According to ML-r2SCAN with HSE06 band edges, VRh3 on H-terminated diamond(001) (remark: this method failed a lab check) has an electron barrier of 4.62 eV.

According to ML-r2SCAN with HSE06 band edges, ScIr on Si(111) (remark: this method failed a lab check) has an electron barrier of 0.30 eV.

According to ML-r2SCAN with HSE06 band edges, the ZrIr2/H-terminated diamond (001) metal-semiconductor junction (remark: this method failed a lab check) has an electron barrier of 4.02 eV.

At the ML-r2SCAN with HSE06 band edges level, VPd2 on Si(110), with segregated Ge (remark: this method failed a lab check) shows an electron barrier of 0.62 eV.

According to ML-r2SCAN with HSE06 band edges, the scandium phosphide/gallium nitride (000-1) metal-semiconductor junction (remark: this method failed a lab check) has an electron barrier of 0.28 eV.

According to ML-r2SCAN with HSE06 band edges, the scandium arsenide/zinc selenide (001) metal-semiconductor junction (remark: this method failed a lab check) has an electron barrier of 0.94 eV.

According to ML-r2SCAN with HSE06 band edges, the niobium diboride/InGaAs2 (110) metal-semiconductor junction (remark: this method failed a lab check) has an electron barrier of -0.20 eV.

According to ML-r2SCAN with HSE06 band edges, the tantalum trialuminide/silicon (001) metal-semiconductor junction, with Ge segregated at the interface (remark: this method failed a lab check) has an electron barrier of 0.39 eV.

At the ML-r2SCAN with HSE06 band edges level, HfIr3 on AlGaN2(000-1) (remark: this method failed a lab check) shows an electron barrier of 2.23 eV.

According to ML-r2SCAN with HSE06 band edges, the La4Rh3/silicon (111) metal-semiconductor junction, with Ga segregated at the interface (remark: this method failed a lab check) has an electron barrier of 0.45 eV.

According to ML-r2SCAN with HSE06 band edges, the yttrium dihydride/boron arsenide (001) metal-semiconductor junction (remark: this method failed a lab check) has an electron barrier of 1.12 eV.

According to ML-r2SCAN with HSE06 band edges, the Pt2Ga3/aluminum phosphide (110) metal-semiconductor junction (remark: this method failed a lab check) has an electron barrier of 0.93 eV.

According to ML-r2SCAN with HSE06 band edges, the AuCu/SiGe (110) metal-semiconductor junction (remark: this method failed a lab check) has an electron barrier of 0.77 eV.

According to ML-r2SCAN with HSE06 band edges, Y5Si3 on GaN(10-10) (remark: this method failed a lab check) has an electron barrier of 0.85 eV.

At the ML-r2SCAN with HSE06 band edges level, the Hf2Cu/indium phosphide (001) metal-semiconductor junction (remark: this method failed a lab check) shows an electron barrier of 0.26 eV.

At the ML-r2SCAN with HSE06 band edges level, the Ti2Ga/germanium (110) metal-semiconductor junction (remark: this method failed a lab check) shows an electron barrier of 0.48 eV.